These calculated values have been blurred a little, so none is exact.

Next is a Σ19(116) grain boundary in Ir, second form, with its tight atom taken out, where approximate r2SCAN (VASP, on a learned potential's structure, coarse mesh) puts the segregation energy per defect at about -1.15 eV.
For the Ru (10-13) GB with C_i (site 1) + S_Ru (loose site), we find the approximate r2SCAN segregation energy per defect to be about -1.7 eV.
For the segregation energy per defect for a Σ11(113) grain boundary in Rh with B in hole 1 and B in hole 2, the approximate r2SCAN value is -0.3 eV.
The approximate r2SCAN functional places the segregation energy per defect for a (11-21) grain boundary in Ru with S in hole 3 at about -0.85 eV.
Q: What is the approximate r2SCAN segregation energy per defect for a Σ19(331) grain boundary in Cu (structure 2) with O at interstitial site 2? A: -0.60 eV.
[approximate r2SCAN] The segregation energy per defect for a Σ = 11 (113) CSL boundary in rhodium with one H atom in each of voids 1 and 2 is 0.10 eV.
The approximate r2SCAN (VASP, on a learned potential's structure, cutoff ev: 450, mesh ang: 32, semicore: True) segregation energy per defect for a (10-13) grain boundary in Ru with S in hole 1 and S for its roomy atom is -1.7 eV.
When the ruthenium (10-13) grain boundary interstitially co-doped with carbon (sites 1 and 3) and oxygen (site 2) is treated with approximate r2SCAN (VASP, on a learned potential's structure, cutoff ev: 450, mesh ang: 32, semicore: True), the segregation energy per defect is -0.7 eV.
Modelling model 2 of the Σ5(310) boundary in copper doped with carbon at interstitial position 2 with approximate r2SCAN, one finds that the segregation energy per defect is -0.85 eV.
In this work, the segregation energy per defect for a Σ11(332) grain boundary in Mo with S in hole 1 at the approximate r2SCAN (Ansatz, on a learned potential's structure, mesh ang: 32) level is -2.21 eV.
The approximate r2SCAN segregation energy per defect for a Σ5 twist (100) grain boundary in Cu with S in hole 1 and S for its tight atom is -0.6 eV.
Next is the Mo Σ11(332) grain boundary with C at interstitial site 1, where approximate LDA (Quantum ESPRESSO, on a learned potential's structure) puts the segregation energy per defect at -2.12 eV.
Approximate r2SCAN segregation energy per defect for Mo Σ27(552) with C_i at site 2 and S_Mo at the tight GB site: -2.68 eV.
The approximate r2SCAN (Ansatz, relaxing) result for the segregation energy per defect of a Σ27(115) grain boundary in Cu, second form, with C in hole 1 and S for its roomy atom and its tight atom taken out is about 0.04 eV.
